Rough figures, taken from calculations and perturbed at random.

Here the average segregation energy per defect for a Σ17(530) copper grain boundary with oxygen segregated to interstitial site 1 is given by approximate HSE06 (VASP, on a learned potential's structure, coarse mesh) as -1.07 eV.
The approximate r2SCAN (VASP, on a learned potential's structure, coarse mesh) data give the average segregation energy per defect for a Σ13(320) Rh grain boundary with N substituted at the tight site as 0.36 eV.
The approximate r²SCAN functional places the (2+/0) charge transition level above the VBM for Mg on Cu's site next to Mg on Cu's site in Cu2O (Pn-3m) (remark: the host may rearrange around Mg_Cu–Mg_Cu(0)) at about -0.2 eV.
For the ΔE$_{v}$ (La$_{2}$Hf$_{2}$O$_{7}$ relative to Sb$_{2}$S$_{3}$) for Fd-3m La2Hf2O7(110) on Pnma Sb2S3(100), the approximate r2SCAN+rVV10 with HSE06 band edges value is about -1.26 eV.
According to approximate HSE, the binding energy of the complex for neutral defects (> 0 is attractive) for the complex formed by substitutional C on the O site and a missing O atom in monoclinic HfO$_{2}$ equals 3.78 eV.
Approximate r2SCAN+rVV10 | P63/mcm Sc5Si3(10-11) on Cmcm FeAl6(001) | work of separation | about 2.98 J m-2
As for Si in Pt at 450 K, the E$_{seg}$,min with approximate r²SCAN comes out at -1.86 eV.
